Estimated by a model fitted to DFT

ML-predicted r²SCAN+rVV10 gives Fm-3m LaH2(111) on Fm-3m SrTe(100) (remark: this method failed a lab check: work of separation) a work of separation of 0.68 J/m^2.
ML-predicted r²SCAN+rVV10 gives the Pm3̄m PrCd(110)/C2/m Nb₂Se(100) interface a work of separation of 1.84 J/m^2.
ML-predicted r²SCAN+rVV10 predicts that the P6̄m2 MoC(101̄0)/P6₃/mmc Ru(101̄0) interface has a work of separation of 5.59 J/m^2.
ML-predicted r²SCAN+rVV10 gives the Im3̄m Cr(100)/P2₁/c SrBiO₃(010) interface (remark: this method failed a lab check: work of separation) a work of separation of 4.06 J/m^2.
ML-predicted r²SCAN+rVV10 predicts that the P6/mmm LaZn₅(0001)/P6₃/mmc Dy(0001) interface has a work of separation of 2.74 J/m^2.
ML-predicted r²SCAN+rVV10 predicts that P63/mmc Ti2AlC(0001) on R3m InSe(0001) (remark: this method failed a lab check: work of separation) has a work of separation of 2.4 J/m^2.
ML-predicted r²SCAN+rVV10 gives the C2/m Ni₃Sn₄(201̄)/P6₃/mmc PtSn(101̄1) interface a work of separation of 2.33 J/m^2.
ML-predicted r²SCAN+rVV10 gives the Pm3̄m PaIr₃(100)/F4̄3m SiGe(110) interface (remark: this method failed a lab check: work of separation) a work of separation of 4.85 J/m^2.